Estimates, from a fitted model

ML-estimated stiffness coefficient C13 [GPa]
Li7TaNb2O11: 59
Sm2Ti3Al4Si4Ge2: 54
VGe2: 58
ordered Si0.5Ge0.5O2: 28
Pr0.8Dy0.2: 18
ZnH2: 16
La1.5Sr0.5CuO4: 90
AgBSe2: 65